Q: What does ML-r²SCAN shifted to the HSE06 gap give for monoclinic RbNdAs$_2$S$_7$ (C2/c)?
A: The direct absorption at 589 nm is 0.0 per μm.